Machine-learning estimates for possibly hypothetical materials.

crystal & theory & remark & work of separation [J/m²] \\
\hline
Re (0001)/rock salt-type HfN (001) & ML-r2SCAN+rVV10 & this method failed a lab check & 3.60 \\